ZnCd5S5O [#1]
functional: ML-r²SCAN+rVV10
phonon free energy Fph(600 K): -157 meV/atom

Mn8H8Cl2CdN2S2 [#15]
functional: ML-r²SCAN+rVV10
first moment of the normalized phonon density of states: 586 cm⁻¹

Mg2ScAlO6 [Pnma]
functional: ML-r²SCAN + spin-orbit coupling
linear spin-splitting coefficient for holes: 0.0000 eV Å

Ti6Nb5CrNi3 [#129]
functional: ML-r²SCAN
density of states at the Fermi energy: 0.94 per eV per atom

Ca2Pd9Al16 [#71]
functional: ML-r²SCAN
intensity reflection coefficient at 633 nm: 63.1 %

R-3c InF3(10-11) on C2/c YNbO4(010), fit 2
functional: ML-r²SCAN+rVV10
shortest film–substrate distance: 2.09 Å

AcVHfS6 [Cc]
functional: ML-r²SCAN+U
DOS effective mass md* of the conduction band: 4.1 m0

B14F14MnSb10 [#14]
functional: ML-r²SCAN+rVV10 shifted to the HSE06 gap
direct absorption onset at α = 1 μm⁻¹: 1.85 eV

YNiAl [#189]
functional: ML-r²SCAN
intensity reflection coefficient at 550 nm: 54.5 %

SrZn3Sn2 [#12]
functional: ML-r²SCAN
ρλ product along the least favorable axis: 63 ×10⁻¹⁶ Ω m²

La4Si4O13 [#4]
functional: ML-HSE
refractive index anisotropy (Δn): 0.029

BaCu2O4 [#88]
functional: ML-HSE
index of refraction (n): 2.47